Surrogate-model predictions

According to surrogate HSE06, Cu on Ga's site next to interstitial C in wurtzite GaN (space group P63mc) (remark: shallow levels aren't counted) has a (-1/-2) thermodynamic transition level above the valence band edge of 3.09 eV.